Estimates, from a fitted model

ML-estimated electron effective mass [m₀]
Cd1.15Nd0.05In1.65Sn0.15O4: 0.224
AlZnFeO4: 4.10
SrHo2Se4: 0.498
Cu1.8Ca0.2O: 0.90
InO [R3m, rhombohedral]: 0.181
Cd1.45In1.1Si0.0135Sn0.4365O4 [Fd-3m, cubic]: 0.204
LaHBr2: 4.78
ZnSbGe: 0.173
SbTl3Se3: 0.325
RbZnP: 0.185
Li2Ce0.97La0.03P2: 8.5
Pm2S3: 0.436
Pb0.89Sn0.11Se: 0.0475
MgMnGa2Se6: 0.57
Be3P2: 0.357
Zn0.97Cd0.03Se: 0.142